Read every value below as a machine-learned estimate of what the stated method would give, not as a calculation or measurement. Some random noise has been added.

The ML-HSE06 result for the association energy (positive if bound) for neutral pair from neutral constituents of a defect pair of a silicon substitutional on germanium and a zirconium interstitial (Si$_{\mathrm{Ge}}$–Zr$_{\mathrm{i}}$) in α-quartz GeO$_{2}$ is 0.86 eV.
ML-HSE06 binding energy (positive if they attract) (between neutral defects) for the Bi–Sc complex (Bi_O–Sc_i) in cubic yttrium oxide: 4.2 eV.
Based on ML-HSE06, the pairing energy for neutral defects (isolated defects minus complex) for a complex of a Pt interstitial defect and an Au interstitial defect in alpha-Al2O3 is estimated at 5.0 eV.
Question: For the 1NN complex of the Sc adatom with Cu on the Te sublattice in ML MoTe2 (remark: all defects neutral), what is the defect-defect binding energy in ML-HSE06? Answer: 1.73 eV.
With exchange and correlation described by ML-HSE06, the pair binding energy for neutral pair from neutral constituents (positive = bound) for the Nb(B)–O(N) complex in boron nitride (BN) (F4̄3m, cubic) is about 1.38 eV.
[ML-HSE06] The binding energy Eb for neutral defects (positive if bound) for a nearest-neighbor Se_N–Va_N pair in β-trisilicon tetranitride (P63/m, no. 176) is 2.5 eV.
The ML-HSE06 result for the pairing energy for neutral defects (positive = bound) of the Sᵢ–Te_F complex in cubic CaF₂ is 2.01 eV.
Entry for a sulfur interstitial defect next to scandium at the zinc position in ZnSe (zinc selenide): ML-HSE06 binding energy (positive if they attract) (between neutral defects) = 2.7 eV.
The table lists the ML-HSE06 binding energy E_b for neutral pair from neutral constituents (positive means attraction) for N at an interstitial site complexed with W at an interstitial site in IGZO (InGaZnO4) (No. 10, ordered alloy) as about 5.1 eV.
The binding energy (positive if they attract) (between neutral defects) that ML-HSE06 assigns to a barium–scandium defect pair (Ba_Al–Sc_i) in rhombohedral LaAlO3 is 5.75 eV.
Going by ML-HSE06, the binding energy E_b for neutral defects (> 0 is attractive) for the Hf_Si–Nb_Zr complex in zircon (ZrSiO4) should be 0.5 eV.
This section concerns a vacancy of O next to B on Ga's site in InGaZnO4 (P2/m, an ordered alloy), whose binding energy (positive if they attract) (between neutral defects) in ML-HSE06 is 1.04 eV.
Note on the Cl-Nb pair (Cl_O–Nbᵢ) in corundum (alumina): association energy (neutral defects, isolated defects minus complex) with ML-HSE06 is about -0.77 eV.
Here the binding energy E_b for neutral defects (> 0 is attractive) for Se on As's site next to interstitial Nb in zinc-blende AlAs (F-43m) is given by ML-HSE06 as 0.6 eV.
The binding energy (positive if they attract) (between neutral defects) that ML-HSE06 assigns to F on O's site next to Zn on Si's site in Si2N2O (Cmc21) is about 6.2 eV.
In ML-HSE06, the association energy (positive means attraction) for neutral defects associated with Al on Ga's site next to interstitial Cr in β-Ga2O3 (C2/m) is 1.08 eV.
